Estimates, from a fitted model

ML-estimated thermal conductivity [W/(cm K)]
Tl2GeO3 is 0.0151
Al2Hf3O15Ti3 is 0.0253
La7Sn3HWO8 is 0.0236
MnTlS3 is 0.0109
AsMgS3 is 0.0217
KGaTe2 is 0.0127
Ca2.39Gd1.61Bi3 is 0.0161
Ba2O8Sn3 is 0.0435
Na2O2Sr is 0.065
AgCl0.7Br0.3 is 0.0066
Br6CuMo is 0.0118
In2Ru is 0.0433
Zn0.9Mg0.1Te is 0.0486
Ga4Sb3P is 0.079
Ag3VS3.2Se0.8 is 0.0057
BaNi2As1.8P0.2 is 0.137
BiMgRb is 0.0257
In0.84As1.16S3 is 0.0124
BiOS2Sb is 0.0117
Mn0.05Rb0.95CaF3 is 0.0253
tetragonal FPbS3SbSr [#129] is 0.0075
LiNi2Se2 is 0.081
NdSbSe2O is 0.0147
FeKOSe is 0.0333